- rhombohedral Rb4MgW2O6F6 (space group R-3m, No. 166): ML-r2SCAN electron effective mass 5.9 m₀
- monoclinic SrCuAs2O7(10-1) surface (space group P21/c, No. 14): ML-r2SCAN+rVV10 surface energy per unit area 0.78 J/m²
- In0.5625Al0.125Ga0.3125As/InP on GaAs(001): ML-HSE06+SOC (remark: this method failed a lab check) conduction band step from the first layer to the second layer 0.15 eV
- hexagonal Y2Mg3Sc2Pd3Au6 (space group P-6m2, No. 187): ML-r2SCAN ħω_p 3.94 eV
- amorphous Si–Sc–La–O–N (22.9 at.% Si, 10.5 at.% Sc, 5.4 at.% La, 44.7 at.% O and 16.5 at.% N): an ML model of a learned potential density 3.57 g/cm3
- PdTe2 (0001) [P-3m1] on top of La2SiO5 (100) [P21/c]: ML-r2SCAN+rVV10 with HSE06 band edges (remark: this method failed a lab check) n-type Schottky barrier height 4.19 eV
- RuAl (110) coating on NiSi (111): ML-r2SCAN+rVV10 (remark: this method failed a lab check) work of separation 3.77 J/m²
- β-Al0.75In0.5Ga0.75O3/β-(In0.25Ga0.75)2O3 heterojunction, (001) orientation, at the in-plane lattice constant of β-In0.25Ga1.75O3: an ML model of a dielectric-dependent hybrid+SOC (remark: this method failed a lab check) valence band step from the second layer to the first layer -0.04 eV